amorphous As21S19Se60
functional: ML-r2SCAN with HSE06's shift
remark: a learned potential made the glass; this method failed a lab check
estimated Tauc gap: 1.66 eV

amorphous Si90Hf10 oxide
functional: ML-r2SCAN with HSE06's shift
remark: a learned potential made the glass; this method failed a lab check
estimated Tauc gap: 6.72 eV